Surrogate-model predictions for possibly hypothetical materials (not first-principles results)

[ML-r²SCAN+rVV10 with HSE06 band edges] F-43m InAs(110) on Fd-3m Y2Ti2O7(100): ΔE_c (InAs relative to Y2Ti2O7) = -1.38 eV
[ML-r²SCAN with HSE06 band edges] Pt3In/GaSb (110) interface (remark: this method failed a lab check): hole barrier height = 0.14 eV
[ML-r2SCAN] AuCrHf2B8 [P6/mmm, No. 191] (remark: probably metallic, and in good metals electrons carry most of the heat): κ_min = 1.86 W/m·K
[ML-r2SCAN] GaPtBa3Ge2 [Imm2, No. 44]: elastic stiffness constant C66 = 20.7 GPa
[ML-r²SCAN+rVV10] Sn3U [Pm-3m, No. 221]: maximum atomic magnetic moment μ_max = 2.46 Bohr magnetons
[ML-r2SCAN] Al3Co4La2 [P-3m1, No. 164]: volume-normalised absorption cross-section of a small spherical particle in water over 400–700 nm = 15.0 μm²/μm³
[ML-r2SCAN] Mn4Pd15Ge [Cmcm]: spontaneous magnetization = 0.744 T
[ML-r2SCAN] Ti8Au3 [C2/m, No. 12]: total solar absorptance of an opaque surface = 39.8 %